Machine-learning estimates, not calculations

{"compound": "Si-I", "system": "interstitial lithium adjacent to interstitial beryllium", "method": "ML-predicted hybrid DFT (HSE06)", "E_bind (> 0 is attractive) for (Be_i-Li_i) (q = +1) from Be_i (q = 0) + Li_i (q = +1) [eV]": 0.45}
{"compound": "monoclinic ZrO2", "system": "iron diffusing interstitially, singly positive", "method": "estimated DFT (r2SCAN)", "migration barrier [eV]": 2.77}
{"compound": "ferroelectric orthorhombic HfO2", "system": "interstitial lithium adjacent to a cadmium substitutional on hafnium", "method": "ML-predicted hybrid DFT (HSE06)", "remark": "shallow levels aren't counted", "(+2/+1) CTL above the VBM [eV]": 0.36}
{"compound": "4H-SiC", "system": "nitrogen substitutional on carbon adjacent to a chlorine substitutional on silicon", "method": "surrogate hybrid DFT (HSE06)", "remark": "shallow levels aren't counted", "(+3/+2) CTL above the VBM [eV]": 0.29}
{"compound": "zircon-type ZrSiO4", "system": "selenium diffusing interstitially, net charge 0", "method": "ML-DFT (r2SCAN)", "migration barrier [eV]": 0.37}
{"compound": "sinoite (Si2N2O)", "system": "phosphorus substitutional on silicon adjacent to a niobium substitutional on silicon", "method": "surrogate hybrid DFT (HSE06)", "E_bind (> 0 is attractive) for (Nb_Si-P_Si) (q = 0) from Nb_Si (q = -1) + P_Si (q = +1) [eV]": 1.31}
{"compound": "hexagonal GaN", "system": "interstitial chlorine adjacent to a tin substitutional on gallium", "method": "ML-estimated hybrid DFT (HSE06)", "E_bind (> 0 is attractive) for neutral defects [eV]": 1.23}
{"compound": "α-quartz GeO2", "system": "boron diffusing interstitially, triply positive", "method": "estimated DFT (r2SCAN)", "migration barrier [eV]": 0.87}
{"compound": "low quartz (SiO2)", "system": "antimony substitutional on silicon adjacent to a rhenium substitutional on silicon", "method": "estimated hybrid DFT (HSE06)", "E_bind (> 0 is attractive) for (Re_Si-Sb_Si) (q = 0) from Re_Si (q = 0) + Sb_Si (q = 0) [eV]": 1.54}
{"compound": "β-Ga2O3", "system": "vacancy-mediated selenium diffusion on the oxygen sublattice, net charge 0", "method": "surrogate DFT (r2SCAN)", "migration barrier [eV]": 3.71}
{"compound": "Al2O3", "space_group": "C2/m", "system": "I migration by the interstitial mechanism, θ-phase, charge +3", "method": "surrogate DFT (r2SCAN)", "migration barrier [eV]": 1.29}
{"compound": "tetragonal SrTiO3", "space_group": "I4/mcm", "system": "interstitial hydrogen adjacent to an iron substitutional on titanium", "method": "ML-estimated hybrid DFT (HSE06)", "remark": "shallow levels aren't counted", "(+2/+1) CTL above the VBM [eV]": 0.73}
{"compound": "zinc-blende SiGe", "system": "selenium substitutional on silicon adjacent to a nitrogen substitutional on silicon, long-range-ordered alloy", "method": "ML-predicted hybrid DFT (HSE06)", "E_bind (> 0 is attractive) for neutral defects [eV]": 0.81}
{"compound": "B4 ZnO", "system": "magnesium substitutional on zinc adjacent to a bromine substitutional on oxygen", "method": "ML-hybrid DFT (HSE06)", "E_bind (> 0 is attractive) for (Br_O-Mg_Zn) (q = +1) from Br_O (q = +1) + Mg_Zn (q = 0) [eV]": -0.09}
{"compound": "HfZrO4", "space_group": "Pc", "system": "Ge on Hf's site next to a vacancy of O, an ordered alloy", "method": "estimated hybrid DFT (HSE06)", "remark": "shallow levels aren't counted", "(0/-1) CTL above the VBM [eV]": 4.4}